Surrogate-model predictions

At the surrogate r2SCAN+rVV10 level, P63mc CdSe(10-10) covered by P63/mmc Mg(0001) (remark: this method failed a lab check: work of separation) shows an ideal work of separation of 0.77 J/m^2.